ordered Hg0.375Zn0.625Se in Pm, #6, P_Zn, defect formation energy minimized over growth conditions / ML-r2SCAN with HSE06 band edges (remark: further charges may be stable) / E_form (E_F at midgap): 1.06 eV
(100)-oriented CrPd27Si26 surface in Pm-3m, #221 / ML-DFT (r2SCAN) / surface energy per unit area: 0.75 J/m^2
SnGeBr2O4F10 in P-1, #2 / ML-r2SCAN+rVV10 / hole effective mass m_p*: 17.2 m₀
Rb2Mg5P4 in Cmcm, #63 / ML-DFT (r2SCAN) / estimated energy gap: 1.99 eV
(110)-oriented Mg13Zr2Co3Hg4Ge12 surface in P4mm, #99 / ML-DFT (r2SCAN) / vacuum work function: 3.94 eV
ML gallium selenide/vanadium ditelluride / ML-r2SCAN+rVV10 / energy per unit area to separate the interface into unrelaxed slabs: 0.25 J/m^2
(312)-oriented GaP2O6F surface in C2/c, #15 / ML-DFT (r2SCAN) / valence band maximum below the vacuum level: 8.68 eV
ditantalum silicide/aluminum antimonide (001) stack / ML-DFT (r2SCAN) / energy per unit interface area: 1.49 J/m^2
(105)-oriented Rh2Ir3 surface in I4/mmm, #139 / ML-BEEF-vdW, on RPBE's structures / ΔE_CO* (BEEF-vdW): -1.88 eV
amorphous Si80Co11Zn9 / ML-DFT (r2SCAN) (remark: a learned potential made the glass) / formation energy per atom (E_form): 0.19 eV per atom
Na6Y2Sb3Br11F10 in P-1, #2 / ML-r2SCAN+rVV10 / ΔH_f: -2.37 eV per atom
Ca2ZnWO6 in P21/c, (11-1) surface / an ML model of the study of adsorption in HSE06+D4 (starting from r2SCAN's structures) / E_ads of CO (HSE06+D4): -0.75 eV
AlCr2GaNi2Se8 in P4mm, #99 / ML-r2SCAN+rVV10 / estimated energy gap: 0.00 eV
TlBThO4 in Pnma / ML-hybrid DFT (HSE06) / estimated energy gap: 4.37 eV
bismuth sulfide (Bi2S3) in P-3m1, #164 / ML-hybrid DFT (HSE06) / optical dielectric constant: 10.6
Tl3F5 in Pnma, #62, T = 300 K / ML-DFT (r2SCAN) / k_L (no isotope scattering): 0.56 W/m-K
TiCr2/α-Ga2O3(11-20) stack / ML-DFT (r2SCAN) / energy per unit interface area: -3.49 J/m^2
Ga3AsTe2Se in Pmm2, #25, V_Se⁰, Se-rich chemical potentials / ML-r2SCAN+rVV10 / E_f: 2.06 eV
ML WSi2N4/lead(111) / ML-r2SCAN+rVV10 with HSE06 band edges (remark: this method failed a lab check) / E_c − E_F at the interface: 0.64 eV
ZnAl2O4 in Pnma / ML-DFT (r2SCAN) / optical dielectric constant: 3.35
K9LaSiAs2S5 in Pnma, La and K on each other's sites, charge: 0 / ML-r2SCAN+rVV10 / close anti-site pair energy: 0.86 eV
(110)-oriented Fe3Pd4Au surface in P4/mmm, #123 / an ML model of the study of adsorption in HSE06 (starting from r2SCAN's structures) / H adsorption energy (HSE06): -0.52 eV
Zr2Ga/cadmium selenide (10-10) stack / ML-DFT (r2SCAN) / energy per unit interface area: -0.42 J/m^2
Ba2AgZn in R3m / ML-r2SCAN+rVV10 / estimated energy gap: 0.00 eV